* non-crystalline SiAlON (32.3 at.% Si, 4.8 at.% Al, 45.3 at.% O and 17.6 at.% N): ML-r²SCAN (remark: a learned potential made the glass) energy of formation per atom -2.3 eV per atom
* MnCuOTe [P4/nmm, #129]: ML-r²SCAN G 17 GPa
* copper dialuminide (101) (I4/mcm) deposited on lanthanum bromide (10-10) (P6_3/m): ML-r2SCAN+rVV10 with HSE06 band edges (remark: this method failed a lab check) n-type barrier height 1.2 eV
* Al2In2FeZnO7N [Cm, #8]: ML-r2SCAN+U predicted energy gap 1.9 eV
* body-centered cubic Zn, dilute Ca dopant: ML-r²SCAN dissolution energy from the elemental solute -0.1 eV
* SnBeN2 [I-42d, #122]: ML-HSE06+D3 predicted energy gap 2.6 eV
* HgCd4Zn3Te8 [Pmmn, #59], Zn vacancy migration, ion charge: 2, path: the easiest: ML-HSE06 on a learned potential's paths migration barrier E_m 1.2 eV
* Ti3ON3 [Cmcm, #63]: ML-r²SCAN G 147 GPa
* Mo3Mg2O8 [P6_3mc, #186]: ML-r2SCAN+U predicted energy gap 2.2 eV
* potassium tantalate/PbTi0.75Sn0.25O3 heterojunction on a (001) K0.5Na0.5NbO3 substrate: an ML model of a dielectric-dependent hybrid + SOC (remark: this method failed a lab check) electron barrier from KTaO3 into PbSn0.25Ti0.75O3 -0.2 eV
* MgS3 [P-42_1m, #113], N on the S site: ML-HSE06 (remark: further charges may be stable) (0/+1) thermodynamic transition level above the valence band edge 0.5 eV
* ScNi3H [Pm-3m], (111) surface: ML-r²SCAN surface energy per unit area 1.8 J m-2
* Fm-3m Pd(110) on R-3m GaGeTe(0001): ML-r2SCAN+rVV10 with HSE06 band edges (remark: this method failed a lab check) n-type barrier height 0.6 eV
* SrTiO3/Ba0.5Ca0.5GeO3 on SrTiO3(001): an ML model of a dielectric-dependent hybrid + SOC (remark: this method failed a lab check) hole barrier from SrTiO3 into Ba0.5Ca0.5GeO3 0.2 eV
* Ti3AlC2 on CdSe(000-1): ML-r²SCAN interfacial energy -1.8 J m-2
* MgSr3HO4 [I4/mcm, #140]: ML-r²SCAN (remark: without LO-TO splitting) highest-frequency Γ mode without LO–TO splitting 1465 cm⁻¹